Machine-learning estimates, not calculations

{"compound": "TmTl(110) on Bi₂Se₃O₁₀(100)", "method": "estimated r2SCAN+rVV10", "remark": "this method failed a lab check: work of separation", "W_sep [J m⁻²]": 3.07}
{"compound": "Zr₃AlN(001) on YB₂(101̄1)", "method": "estimated r2SCAN+rVV10", "W_sep [J m⁻²]": 2.68}
{"compound": "P63/mmc Cd(0001) on P63/mmc Tm(0001)", "method": "estimated r2SCAN+rVV10", "W_sep [J m⁻²]": 2.07}
{"compound": "PdCu₃(100) on NbB(010)", "method": "estimated r2SCAN+rVV10", "W_sep [J m⁻²]": 4.06}
{"compound": "Ni₂In₃(0001) on KF(100)", "method": "estimated r2SCAN+rVV10", "remark": "this method failed a lab check: work of separation", "W_sep [J m⁻²]": 0.4}
{"compound": "P4/mmm MnAl(001) on I4/mmm HfH2(101)", "method": "estimated r2SCAN+rVV10", "W_sep [J m⁻²]": 2.88}
{"compound": "ThTe(110) on LiO(0001)", "method": "estimated r2SCAN+rVV10", "remark": "this method failed a lab check: work of separation", "W_sep [J m⁻²]": 5.92}
{"compound": "Pd(111) on BaBiO₃(001)", "method": "estimated r2SCAN+rVV10", "remark": "this method failed a lab check: work of separation", "W_sep [J m⁻²]": 1.16}
{"compound": "NbRu(101) on CaO(100)", "method": "estimated r2SCAN+rVV10", "remark": "this method failed a lab check: work of separation", "W_sep [J m⁻²]": 1.29}
{"compound": "KPrS₂(0001) on InP(111)B", "method": "estimated r2SCAN+rVV10", "W_sep [J m⁻²]": 0.54}
{"compound": "CuAu₃(110) on Rh₂P(110)", "method": "estimated r2SCAN+rVV10", "W_sep [J m⁻²]": 3.16}
{"compound": "Pm-3m CoAl(110) on Pnma ZrGe(001)", "method": "estimated r2SCAN+rVV10", "W_sep [J m⁻²]": 2.65}